ML estimates for possibly hypothetical materials.

When an amorphous SiO2/HfO2 stack with an oxide layer whose cations are 75% protactinium and 25% barium is calculated with ML-r2SCAN (remark: a learned potential made the glass; this method failed a lab check; the HfO2 is largely crystalline), the change in threshold voltage is -0.457 V. We ran ML-r2SCAN on amorphous SiO2/HfO2 with an oxide layer of Sc (remark: a learned potential made the glass; this method failed a lab check; the HfO2 is largely crystalline) and found that its change in threshold voltage is -0.118 V. We ran ML-r2SCAN on the amorphous SiO2/HfO2 interface with 10.9×10¹⁴ cations per cm² (50% Bi, 50% Nb) added as an oxide layer (remark: a learned potential made the glass; this method failed a lab check; the HfO2 is largely crystalline) and found that its change in threshold voltage is -0.432 V. When an amorphous SiO2/HfO2 stack with an oxide layer whose cations are 50% sodium and 50% gadolinium is calculated with ML-r2SCAN (remark: a learned potential made the glass; this method failed a lab check; the HfO2 is largely crystalline), the change in threshold voltage is -1.102 V. When SiO2/HfO2 (amorphous, dipole layer: Th oxide, cation dose: 3.6×10¹⁴/cm²) is calculated with ML-r2SCAN (remark: a learned potential made the glass; this method failed a lab check; the HfO2 is largely crystalline), the change in threshold voltage is -0.413 V. When amorphous SiO2/HfO2 with an oxide layer of 75% Ra and 25% Ho is calculated with ML-r2SCAN (remark: a learned potential made the glass; this method failed a lab check; the HfO2 is largely crystalline), the change in threshold voltage is -0.929 V. We ran ML-r2SCAN on amorphous SiO2/HfO2 with an oxide layer of 75% Ba and 25% Po (remark: a learned potential made the glass; this method failed a lab check; the HfO2 is largely crystalline) and found that its change in threshold voltage is -1.342 V. When an amorphous SiO2/HfO2 stack with an oxide layer whose cations are 75% boron and 25% scandium is calculated with ML-r2SCAN (remark: a learned potential made the glass; this method failed a lab check; the HfO2 is largely crystalline), the change in threshold voltage is -0.187 V.